Surrogate-model predictions for possibly hypothetical materials (not simulated directly)

Compound & Space group & Case & Functional & Result \\
\hline
Lu6Zr13N20 (lutetium zirconium nitride) & R-3m, #166 & - & ML-DFT (r2SCAN) & interband ε2 (2 eV) 1.59 \\
Sc3Mg3PdCuIn & P-6 & - & ML-DFT (r2SCAN) & elastic constant (C13) 65 GPa \\
Y4Zn4O4SeS3 & P4mm, #99 & - & ML-r2SCAN shifted to the HSE06 gap & onset of direct absorption at 1 per μm 2.28 eV \\
La2Cu9Ga16 intermetallic & Immm, #71 & - & ML-DFT (r2SCAN) & highest plasma frequency 5.07 eV \\
Co3RuSb8 (cobalt ruthenium antimonide) & P2/m, #10 & - & ML-DFT (r2SCAN) & elastic constant (C44) 60.2 GPa \\
Ca3Mg4Sn4 & Immm & - & ML-DFT (r2SCAN) & transverse sound speed 2.80 km/s \\
Sr3Sc2O5Br2 & I4/mmm & - & ML-r2SCAN+rVV10 & elastic constant (C13) 35 GPa \\
NiAl5 intermetallic & Cm, #8 & - & ML-DFT (r2SCAN) & elastic constant (C12) 71 GPa \\
CsKAlGaSb8 & R3, #146 & - & ML-r2SCAN+rVV10 & density 4.73 g/cm³ \\
Y4ZrGe5 & Immm & - & ML-DFT (r2SCAN) & Young's modulus 134 GPa \\
Ba2Si2Te5 & Pna21, #33 & - & ML-r2SCAN+rVV10 & hole density of states mass 2.67 m_e \\
Al5C3N & P63/mmc, #194 & Ru interstitial (Ru_i) & ML-r2SCAN, against HSE06's band edges & defect's deepest level, from the nearer band edge 0.91 eV \\